Properties predicted by machine learning for materials that may not exist:

ML-r2SCAN+rVV10 run on tetragonal BaIn₂Zn₂ (space group I4/mmm) finished: estimated energy band gap = 0.00 eV
ML-r2SCAN+U run on monoclinic Mg₂TaWO₆ (space group P2₁/c) finished: estimated energy band gap = 2.26 eV
ML-r2SCAN+rVV10 run on orthorhombic NbGaSi₁₀C₃ (space group Pbcm) finished: estimated energy band gap = 0.00 eV
ML-r²SCAN run on tetragonal Ba₂TeGeP₄ (space group I4̄) finished: estimated energy band gap = 0.89 eV
ML-r²SCAN run on hexagonal chlorapatite Ca₅(PO₄)₃Cl finished: estimated energy band gap = 6.22 eV
ML-r²SCAN run on orthorhombic NaRh₂UO₈ (space group F222) finished: estimated energy band gap = 0.00 eV
ML-r²SCAN run on orthorhombic BaLaPt₁₀ (space group Pmmm) finished: estimated energy band gap = 0.00 eV
ML-r2SCAN+rVV10 run on cubic Al₆CrI₈ (space group Fm3̄m) finished: estimated energy band gap = 0.00 eV
ML-GGA-PBEsol run on SrTa3FeCu16Rh3 (space group P1) finished: estimated energy band gap = 0.00 eV
ML-r²SCAN run on rhombohedral Ba₂ZnO₂(SeO₄) (space group R32) finished: estimated energy band gap = 1.82 eV
ML-r²SCAN run on Pd6AuAl2 (space group C2/m) finished: estimated energy band gap = 0.00 eV
ML-r2SCAN+rVV10 run on monoclinic CsCuCrTeSe₂ (space group P2₁/m) finished: estimated energy band gap = 0.00 eV